Estimated by a model fitted to DFT

The vacancy–vacancy complex (Vac_Ti–Vac_Ti) in rutile TiO₂ was studied in ML-hybrid DFT (HSE06) (remark: shallow levels aren't counted), where its (0/-4) transition level above the valence band equals 1.11 eV.

The La–Y complex (La_Zn–Y_Zn) in wurtzite ZnO was studied in ML-estimated hybrid DFT (HSE06), where its E_bind (La_Zn (q = +1) + Y_Zn (q = +1) -> (La_Zn–Y_Zn) (q = +2), positive means attraction) equals -0.39 eV.

Within ML-estimated hybrid DFT (HSE06), the P–P complex (P_O–P_O) in alpha-Al₂O₃ in R3̄c (remark: shallow levels aren't counted) is found to have a (+6/+4) transition level above the valence band of 0.45 eV.

Pd on Si's site next to interstitial Co in diamond cubic Si in Fd-3m was studied in estimated hybrid DFT (HSE06), where its E_bind (n-type limit, E_F = E_c, positive means attraction) equals 1.17 eV.